Approximate values from a learned model for real and hypothetical materials (not simulated directly)

We ran ML-r2SCAN+U on MgMnGeF₆ in P1̄ and found that its energy offset of the next same-spin conduction band is 0.4 eV.
When YAuCuSi2 in I-4m2 is calculated with ML-r²SCAN, the T_Debye is 372 K.
We ran ML-r²SCAN on Nd₂Ni₅Au₅ in Pmmm (remark: 4f moments left out) and found that its E(lowest non-FM order) − E(FM) is 0 meV per magnetic atom.
We ran ML-r2SCAN+U on ZnMn₄F₁₀ in R3̄m and found that its estimated logarithmic volume derivative of the minimum direct bandgap is -0.9 eV.
We ran ML-r2SCAN+U on Ba₂NpCoAs₂WO₁₃ in P2₁/c and found that its energy separation to the next valence band of the same spin is 0.00 eV.
When Nd₄Se₃SCl₄ in C2/c is calculated with ML-r2SCAN+rVV10, the stiffness coefficient c66 is 28 GPa.
We ran ML-HSE06 + spin-orbit coupling on the junction between HgₓZn₁₋ₓS (x = 0.6875) and AlₓGa₁₋ₓP (x = 0.9375), pseudomorphic on GaAs(001) and found that its estimated band gap Eg of the first layer is 1.0 eV.
When Mg₂Fe₂Co in Cmcm is calculated with ML-r2SCAN+rVV10, the density of states at the Fermi energy is 0.49 per eV per atom.
When Cu₁₆Cd₈Al₇MoTe₃₂ in I4̄2m is calculated with ML-r2SCAN+rVV10, the saturation magnetic polarisation Js is 0.01 T.
When Ca₂Hf₂InGe₄Rh₅ in Cmmm is calculated with ML-r²SCAN, the N(EF) including spin-orbit coupling is 0.43 per eV per atom.
When Li₃Ti₅Sb₅OF₂ in P3m1 is calculated with ML-r²SCAN, the total magnetic moment per atom is 0.00 μB/atom.
We ran ML-r²SCAN on Ti4Ni3Pd9 in P63/mmc and found that its lowest bulk plasmon energy is 9 eV.
We ran ML-r²SCAN on HfScRuNi in F-43m and found that its N(EF) including spin-orbit coupling is 0.60 per eV per atom.
When C₆H₁₇Cl₃GeO₂V₂ in P1̄ is calculated with ML-r2SCAN + spin-orbit coupling, the spin-splitting parameter α of the valence band is 0.000 eV Å.
When Ba₃Sr₃Sb₂P₄ in P6̄2m is calculated with ML-r2SCAN+rVV10, the effective mass of electrons in the (001) plane is 1.2 m_0.
When VZn6In2Co6Rh3 in F-43m is calculated with ML-r²SCAN, the universal elastic anisotropy (AU) is 1.5.
We ran ML-r2SCAN+rVV10 and r2SCAN on K₂CaCd₂S₄ in Cmm2 and found that its maximum e31,f is 0.5 C/m2.
We ran ML-r²SCAN on SrPd6In4 in P-6m2 and found that its VLT (10 nm film) is 31 %.
We ran ML-r²SCAN on NaLi₆(BO₃)₂F in Pnma and found that its phonon free energy Fph(100 K) is 89 meV atom⁻¹.
We ran ML-r2SCAN and r2SCAN+rVV10 on CaV₂F₁₂ in C2 and found that its reflectivity below the band gap is 0.046.
We ran ML-r²SCAN on Sr₃Zr₂Ag₆Br₁₂O₄ in P2₁ and found that its estimated band gap including spin-orbit coupling is 2.4 eV.
When SrHfTi₂N₄ in R3m is calculated with ML-r²SCAN, the R at λ = 650 nm is 30 %.
We ran ML-r2SCAN and PBEsol+U on Sr₂MnHfS₅ in Cmc2₁ and found that its strongest infrared line wavenumber is 149 cm-1.
When Ba₁₂TeAs₆Se₂ in P2₁/c is calculated with ML-r2SCAN+rVV10, the estimated band gap volume deformation potential is 0.6 eV.